Surrogate-model predictions

Q: What does estimated r²SCAN+rVV10 give for ThTe(110) [Pm-3m]/Sb2Te(0001) [P-3m1]?
A: The work of separation W_sep is 1.21 J/m2.

Task: estimate the estimated r²SCAN+rVV10 result for PtSn(10-10) [P63/mmc]/Hf2S(10-10) [P63/mmc].
Answer: work of separation W_sep 1.82 J/m2

Q: What does estimated r²SCAN+rVV10 give for BaHfN2(001) [P4/nmm]/SrIn2P2(0001) [P63/mmc]?
A: The work of separation W_sep is 0.72 J/m2.

Q: What does estimated r²SCAN+rVV10 give for RbErS2(0001) [R-3m]/KPrTe2(0001) [R-3m]?
A: The work of separation W_sep is 0.8 J/m2.

Q: What does estimated r²SCAN+rVV10 give for AgBr(110) [Fm-3m]/CaO(100) [Fm-3m]?
A: The work of separation W_sep is 0.65 J/m2.

Q: What does estimated r²SCAN+rVV10 give for VRh3(100) [Pm-3m]/BiOI(001) [P4/nmm] (remark: this method failed a lab check: work of separation)?
A: The work of separation W_sep is 0.97 J/m2.

Q: What does estimated r²SCAN+rVV10 give for P63mc CdBr2(0001) on P-3m1 MgAl2C2(0001)?
A: The work of separation W_sep is 0.3 J/m2.

Task: estimate the estimated r²SCAN+rVV10 result for P63/mcm Sc5Si3(0001) on Fm-3m BaF2(111) (remark: this method failed a lab check: work of separation).
Answer: work of separation W_sep 1.29 J/m2

Task: estimate the estimated r²SCAN+rVV10 result for CaPtO3(110) [Cmcm]/C(100) [Fd-3m].
Answer: work of separation W_sep 3.48 J/m2

Task: estimate the estimated r²SCAN+rVV10 result for P63/mmc Co(0001) on I-42d AgGaS2(110) (remark: this method failed a lab check: work of separation).
Answer: work of separation W_sep 1.95 J/m2

Task: estimate the estimated r²SCAN+rVV10 result for NiB(010) [Cmcm]/TiGa3(001) [I4/mmm].
Answer: work of separation W_sep 3.09 J/m2

Q: What does estimated r²SCAN+rVV10 give for ZrMo2O8(20-1) [C2/c]/GaSe(0001) [P-6m2]?
A: The work of separation W_sep is 0.25 J/m2.

Q: What does estimated r²SCAN+rVV10 give for YSi2(001) [I41/amd]/Lu(0001) [P63/mmc]?
A: The work of separation W_sep is 3.03 J/m2.

Task: estimate the estimated r²SCAN+rVV10 result for Sr2Ta2O7(010) [Cmcm]/Sr3Ti2O7(001) [I4/mmm].
Answer: work of separation W_sep 1.09 J/m2

Q: What does estimated r²SCAN+rVV10 give for TaSe3(001) [P21/m]/ZrTe2(0001) [P-3m1]?
A: The work of separation W_sep is 0.28 J/m2.

Task: estimate the estimated r²SCAN+rVV10 result for YCu5(0001) [P6/mmm]/SnF3(100) [Fm-3m] (remark: this method failed a lab check: work of separation).
Answer: work of separation W_sep 1.55 J/m2

Q: What does estimated r²SCAN+rVV10 give for Ba2ZnSb2(110) [Ibam]/TlSe(100) [I4/mcm]?
A: The work of separation W_sep is 0.93 J/m2.

Task: estimate the estimated r²SCAN+rVV10 result for ThIr5(11-21) [P6/mmm]/P(010) [Cmce] (remark: this method failed a lab check: work of separation).
Answer: work of separation W_sep 2.67 J/m2

Task: estimate the estimated r²SCAN+rVV10 result for Nd2O2S(0001) [P-3m1]/Pb3O4(110) [Pbam].
Answer: work of separation W_sep 0.66 J/m2

Task: estimate the estimated r²SCAN+rVV10 result for Ac(110) [Fm-3m]/Ba2Nb5O9(001) [P4/mmm].
Answer: work of separation W_sep 2.18 J/m2

Task: estimate the estimated r²SCAN+rVV10 result for C(0001) (graphite type) covered by TiAl(101) (remark: this method failed its lab check).
Answer: work of separation W_sep 0.51 J/m2

Q: What does estimated r²SCAN+rVV10 give for Pd(100) [Fm-3m]/HfB2(11-20) [P6/mmm]?
A: The work of separation W_sep is 4.74 J/m2.

Q: What does estimated r²SCAN+rVV10 give for NbRh3(110) [Pm-3m]/Nb2C(011) [Pnma]?
A: The work of separation W_sep is 3.77 J/m2.

Task: estimate the estimated r²SCAN+rVV10 result for Sc2Se3(001) [Fddd]/Ca3GeO(121) [Imma].
Answer: work of separation W_sep 0.96 J/m2